monoclinic CsSbCl4 in C2/m, no. 12; ML-r2SCAN+SOC; k-linear spin-splitting coefficient of the valence band 0.0000 eV Å
Li2SnF6 in P42/mnm; ML-r2SCAN+SOC; k-linear spin-splitting coefficient of the valence band 0.0000 eV Å
tetragonal Ca8AuSb5 in I-4, no. 82; ML-r2SCAN+SOC; k-linear spin-splitting coefficient of the valence band 0.1872 eV Å
trigonal ZnI2 in P3m1, no. 156; ML-r2SCAN+SOC; k-linear spin-splitting coefficient of the valence band 0.0998 eV Å
C2H7Fe5O4 in P21/c; ML-r2SCAN+SOC; k-linear spin-splitting coefficient of the valence band 0.0000 eV Å
tetragonal Li2MgBr4 in I4/mmm, no. 139; ML-r2SCAN+SOC; k-linear spin-splitting coefficient of the valence band 0.0000 eV Å
LiAlSiO4 in Pnma; ML-r2SCAN+SOC; k-linear spin-splitting coefficient of the valence band 0.0000 eV Å
monoclinic BaSrP4O12 in P21/c, no. 14; ML-r2SCAN+SOC; k-linear spin-splitting coefficient of the valence band 0.0000 eV Å